Rough figures, taken from calculations and perturbed at random

At the approximate HSE06 level, Ta replacing a Hf atom beside a Sr atom occupying a Hf site in monoclinic HfO2 shows a fixed-charge binding energy (q = 0) of 0.84 eV.
According to approximate HSE06, a Mg atom occupying a Si site next to a V_C vacancy in 4H-SiC has a binding energy (positive if they attract) (Mg_Si(-2) + v_C(+1) → Mg_Si–v_C(-1)) of 2.9 eV.
According to approximate HSE06, the Ca_Al-Zn_Al complex in α-Al2O3 (remark: the host may rearrange around Ca_Al–Zn_Al(+1)) has a pair binding energy at total charge +1 of 1.14 eV.